Approximate values from a learned model (not simulated directly)

When TiLa₃(PO₄)₆ (R3) is calculated with ML-r²SCAN+U, the average electron effective mass is 12.5 m_e.
We ran ML-DFT-r2SCAN on LaAl₃C₃ (P-6m2) and found that its average electron effective mass is 0.36 m_e.
We ran ML-DFT-r2SCAN on ordered OsAs₁.₅P₀.₅ (Pm) and found that its average electron effective mass is 0.78 m_e.
When C13H10O3S4 (P-1) is calculated with ML-r²SCAN+rVV10, the average electron effective mass is 5.0 m_e.
When PbHg₃S₄ (I-42m) is calculated with ML-DFT-r2SCAN, the average electron effective mass is 0.257 m_e.
We ran ML-r²SCAN+U on CoBiF₆ (P-1) and found that its average electron effective mass is 21.5 m_e.
We ran ML-r²SCAN+U on La₂MgWO₆ (P-1) and found that its average electron effective mass is 4.7 m_e.
When O₃₂H₂₀N₄ (I4₁/acd) is calculated with ML-r²SCAN+rVV10, the average electron effective mass is 8.4 m_e.
We ran ML-DFT-r2SCAN on Ba₂Ga₁₆O₂₃ (P2₁) and found that its average electron effective mass is 0.88 m_e.
When Na4Li4Si3B11C2 (R-3m) is calculated with ML-DFT-r2SCAN, the average electron effective mass is 0.53 m_e.
We ran ML-r²SCAN+rVV10 on Y₃Si₂TeAu₉S₁₂ (P2₁/c) and found that its average electron effective mass is 0.58 m_e.
When CsNiH (Cmcm) is calculated with ML-r²SCAN+rVV10, the average electron effective mass is 0.78 m_e.
We ran ML-DFT-r2SCAN on Na₃Ba₂US₆ (C2/m) and found that its average electron effective mass is 8.7 m_e.
We ran ML-DFT-r2SCAN on Zn₈Al₇SbAs₈S₈ (P2/c) and found that its average electron effective mass is 0.45 m_e.
We ran ML-r²SCAN+U on SrPbCr₂O₈ (I-4m2) and found that its average electron effective mass is 1.97 m_e.
When Er₂Tl₅Ga₃S₁₀ (R-3m) is calculated with ML-DFT-r2SCAN, the average electron effective mass is 0.56 m_e.
When Ir₃O₂F₅ (P2/c) is calculated with ML-r²SCAN+rVV10, the average electron effective mass is 2.14 m_e.
We ran ML-r²SCAN+rVV10 on Ba₄As₂IBr (P2/m) and found that its average electron effective mass is 0.46 m_e.
We ran ML-r²SCAN+rVV10 on Nd₃S₂Br₅ (P2₁/c) and found that its average electron effective mass is 2.9 m_e.
We ran ML-DFT-r2SCAN on H₁₆C₉I₂O₄ (Pna2₁) and found that its average electron effective mass is 8.0 m_e.
We ran ML-r²SCAN+rVV10 on C13H14N2O4S2 (P-421m) and found that its average electron effective mass is 8.3 m_e.
When Hf₄TlIn₃Au₄F₂₄ (Pmmn) is calculated with ML-DFT-r2SCAN, the average electron effective mass is 1.01 m_e.
When Ge3I4Br2 (P-1) (carriers: both) is calculated with ML-HSE06 with spin-orbit coupling where it matters, the average electron effective mass is 0.46 m_e.
We ran ML-DFT-r2SCAN on Fr₂NaRh₃F₁₂ (R-3m) and found that its average electron effective mass is 5.2 m_e.